Crystal	Symmetry	Case	Theory	Remark	Result
crystalline CrV on an a-ZrO2 substrate	-	-	ML-DFT-r2SCAN	a learned potential made the glass; this method failed a lab check	effective work function 3.72 eV
monoclinic MoY2Te3O12	P2/m	-	ML-r²SCAN+rVV10	-	hole mass 3.4 m_e
a-Sb33Ta13Se21Te33	-	-	ML-r²SCAN+rVV10	a learned potential made the glass	formation energy -0.18 eV/atom
tetragonal Ag2FrAsS4 (100) surface	I-42m	-	ML-r²SCAN+rVV10	-	ionization potential 5.26 eV
cubic Pd3Ti	Pm-3m	V_Ti^{×}, Ti-rich	ML-DFT-r2SCAN	-	formation energy 2.22 eV
ZrZn2/AlGaSb2(110) stack	-	-	ML-DFT-r2SCAN	-	interface energy 0.56 J/m²
Fe67B24Si9 metallic glass	-	-	ML-DFT-r2SCAN	a learned potential made the glass	density 6.93 g/cm³
TiAl3/Ga2AsP(001) stack	-	-	ML-r²SCAN with HSE06 band edges	this method failed a lab check	electron barrier 0.85 eV